Neural-network predictions for possibly hypothetical materials.

We ran ML-r²SCAN on CsY(SeO3)2 (Pa-3) (remark: without LO-TO splitting) and found that its highest optical phonon frequency at Γ is 870 cm^-1.
When cadmium silicon diphosphide (I-42d) is calculated with ML-r²SCAN (remark: without LO-TO splitting), the highest optical phonon frequency at Γ is 482 cm^-1.
When LiTiMoO4 (P4122) is calculated with ML-r²SCAN+U (remark: without LO-TO splitting), the highest optical phonon frequency at Γ is 706 cm^-1.
We ran ML-r²SCAN+U on GeFeO4 (P-421m) (remark: without LO-TO splitting) and found that its highest optical phonon frequency at Γ is 783 cm^-1.
We ran ML-r²SCANh on Hf9Ti2Sn5O32 (Cm) (remark: without LO-TO splitting) and found that its highest optical phonon frequency at Γ is 796 cm^-1.
We ran ML-r²SCAN on Ta15Al3Cd6Sn3O40 (P21212) (remark: without LO-TO splitting) and found that its highest optical phonon frequency at Γ is 891 cm^-1.
We ran ML-r²SCAN on TaCoSn (F-43m) (remark: without LO-TO splitting) and found that its highest optical phonon frequency at Γ is 261 cm^-1.
We ran ML-r²SCAN on BaTl6O4(PO4)4 (P-1) (remark: without LO-TO splitting) and found that its highest optical phonon frequency at Γ is 1067 cm^-1.
When K3LuCl6 (P-1) is calculated with ML-r²SCAN+rVV10 (remark: without LO-TO splitting), the highest optical phonon frequency at Γ is 266 cm^-1.
When Ba2TeS2 (I4/mmm) is calculated with ML-r²SCAN+rVV10 (remark: without LO-TO splitting), the highest optical phonon frequency at Γ is 327 cm^-1.
When Li2FeAuO4 (P2/m) is calculated with ML-r²SCAN+U (remark: without LO-TO splitting), the highest optical phonon frequency at Γ is 630 cm^-1.
We ran ML-r²SCAN+U on MnAl2SbO8 (P43) (remark: without LO-TO splitting) and found that its highest optical phonon frequency at Γ is 808 cm^-1.